Estimates, from a fitted model

For each compound: ML-estimated C_12 [GPa]; ML-estimated θ_D [kelvins]
Li2HgO2 27 260
P63/mmc Ru0.1Pt0.9 220 241
Fd-3m Hg2SiO4 110 239
Fe4Ge3 80 376
Mg3Ni7Ge3O16 130 606
AlBAs2 60 475
GaF2 31 269
CsSmF4 25 236
Mn4O 80 426
YCs3Br6 7.9 121
Al0.8Pt3.2 210 266
NbRh2 190 393
Sr0.006Ca0.114Mn2.43Al1.98Si3Fe0.47O12 110 727
Ag0.97Au0.03 90 224
TmLu 34 182
Tm4CaS7 43 284